Rough figures, taken from calculations and perturbed at random

approximate DFT-HSE06 run on monoclinic HfO₂, zirconium-yttrium pair (ZrHf–YHf) finished: transition level above valence band (+1/0) = 0.17 eV